Within ML-DFT (r2SCAN), Ca2CoTaO6 [P4/nmm] (at 300 K) is found to have an isotope-pure lattice thermal conductivity (LTC) of 5.5 W/(m·K).
Within ML-DFT (r2SCAN), Y3O3(AsO4) [P21/c] (temperature: 300) is found to have a direction-averaged phonon thermal conductivity of the isotopically pure crystal at 300 K from the Boltzmann transport equation with r2SCAN of 2.75 W/(m·K).
Within ML-r²SCAN+rVV10, cadmium lanthanum sulfide (Cd2La2S5) [No. 12] (300 K) is found to have an isotope-pure lattice thermal conductivity (LTC) of 1.42 W/(m·K).
yttrium tantalum iridium antimonide (YTaIr2Sb2) [No. 31] (temperature: 300) was studied in ML-DFT (r2SCAN), where its direction-averaged phonon thermal conductivity of the isotopically pure crystal at 300 K from the Boltzmann transport equation with r2SCAN equals 8.7 W/(m·K).
Ca14PrHfN7F14 [No. 156] was studied in ML-DFT (r2SCAN), where its direction-averaged phonon thermal conductivity of the isotopically pure crystal at 300 K from the Boltzmann transport equation with r2SCAN equals 2.93 W/(m·K).
Within ML-r²SCAN+rVV10, Ba3V2Zn2Ir2O16 [No. 148] is found to have a direction-averaged phonon thermal conductivity of the isotopically pure crystal at 300 K from the Boltzmann transport equation with r2SCAN of 2.13 W/(m·K).
Within ML-DFT (r2SCAN), Tm3O4F [No. 166] (temperature: 300) is found to have a direction-averaged phonon thermal conductivity of the isotopically pure crystal at 300 K from the Boltzmann transport equation with r2SCAN of 3.11 W/(m·K).
Within ML-DFT (r2SCAN), Rb3As3Ta2Te8 [No. 1] (temperature: 300) is found to have a direction-averaged phonon thermal conductivity of the isotopically pure crystal at 300 K from the Boltzmann transport equation with r2SCAN of 0.252 W/(m·K).
Within ML-r²SCAN+rVV10, AlF3 (aluminium trifluoride) [No. 12] (300 K) is found to have an isotope-pure lattice thermal conductivity (LTC) of 12.9 W/(m·K).
strontium tin telluride (Sr2SnTe4) [No. 62] was studied in ML-DFT (r2SCAN), where its direction-averaged phonon thermal conductivity of the isotopically pure crystal at 300 K from the Boltzmann transport equation with r2SCAN equals 0.91 W/(m·K).
Within ML-DFT (r2SCAN), In2SiS3 [No. 36] (300 K) is found to have an isotope-pure lattice thermal conductivity (LTC) of 0.77 W/(m·K).
LiBa2AgB2Te6 [No. 14] (temperature: 300) was studied in ML-DFT (r2SCAN), where its direction-averaged phonon thermal conductivity of the isotopically pure crystal at 300 K from the Boltzmann transport equation with r2SCAN equals 0.313 W/(m·K).
Within ML-r²SCAN+rVV10, calcium yttrium selenide (CaY2Se4) [No. 12] (temperature: 300) is found to have a direction-averaged phonon thermal conductivity of the isotopically pure crystal at 300 K from the Boltzmann transport equation with r2SCAN of 4.4 W/(m·K).
Within ML-DFT (r2SCAN), Rb4KNaGa2F12 [No. 197] (300 K) is found to have an isotope-pure lattice thermal conductivity (LTC) of 0.84 W/(m·K).
Within ML-DFT (r2SCAN), CaAg2P4O12 [P4/nbm] (at 300 K) is found to have an isotope-pure lattice thermal conductivity (LTC) of 1.76 W/(m·K).
CdIn4P4Se [R3m] was studied in ML-r²SCAN+rVV10, where its direction-averaged phonon thermal conductivity of the isotopically pure crystal at 300 K from the Boltzmann transport equation with r2SCAN equals 14.1 W/(m·K).
Within ML-DFT (r2SCAN), YTiTaO6 [P312] (at 300 K) is found to have an isotope-pure lattice thermal conductivity (LTC) of 4.8 W/(m·K).
potassium thorium chloride (K3ThCl7) [No. 8] (temperature: 300) was studied in ML-r²SCAN+rVV10, where its direction-averaged phonon thermal conductivity of the isotopically pure crystal at 300 K from the Boltzmann transport equation with r2SCAN equals 0.48 W/(m·K).
SrY2O4 (strontium yttrate) [No. 60] was studied in ML-r²SCAN+rVV10, where its direction-averaged phonon thermal conductivity of the isotopically pure crystal at 300 K from the Boltzmann transport equation with r2SCAN equals 5.0 W/(m·K).
Within ML-r²SCAN+rVV10, C20H28Cu3N4O16 [No. 2] is found to have a direction-averaged phonon thermal conductivity of the isotopically pure crystal at 300 K from the Boltzmann transport equation with r2SCAN of 1.49 W/(m·K).
calcium manganese niobium oxide (Ca2MnNbO6) [No. 11] (300 K) was studied in ML-r²SCAN+U, where its isotope-pure lattice thermal conductivity (LTC) equals 4.4 W/(m·K).
silver aluminum chromium sulfide (AgAlCr4S8) [No. 216] (300 K) was studied in ML-DFT (r2SCAN), where its isotope-pure lattice thermal conductivity (LTC) equals 8.7 W/(m·K).
Within ML-DFT (r2SCAN), ZnMoO4 [P2/c] is found to have a direction-averaged phonon thermal conductivity of the isotopically pure crystal at 300 K from the Boltzmann transport equation with r2SCAN of 3.6 W/(m·K).
Cs4As4Ge19 [No. 11] (temperature: 300) was studied in ML-DFT (r2SCAN), where its direction-averaged phonon thermal conductivity of the isotopically pure crystal at 300 K from the Boltzmann transport equation with r2SCAN equals 1.47 W/(m·K).